| crystal | space group | theory | largest thin-film piezoelectric coefficient e31,f [C/m²] |
|---|---|---|---|
| BaDyCo4O7 | Cmc2_1 | ML-r²SCAN+U and HSE06 | 1.34 |
| HgBe4Te5 | P3m1 | ML-r²SCAN+rVV10 and r²SCAN | 0.187 |
| Ba2Cu2SeOF2 | P4mm | ML-r2SCAN | 0.094 |
| RbAlSiO4 | C2 | ML-r2SCAN | 0.285 |